According to ML-r2SCAN+rVV10, orthorhombic Cd$_3$MgTe$_4$ (Cmc2$_1$) has a cohesive energy of 2.6 eV/atom. At the ML-r2SCAN level, tetragonal Co$_2$SbTi (P4/mmm) shows a cohesive energy of 4.4 eV/atom. According to ML-r2SCAN+rVV10, monoclinic Rb$_9$Si$_3$Ta$_2$Te$_{10}$ (C2/m) has a cohesive energy of 3.5 eV/atom. According to ML-r2SCAN, rhombohedral Co$_2$LiS$_3$ (R3m) has a cohesive energy of 4.0 eV/atom.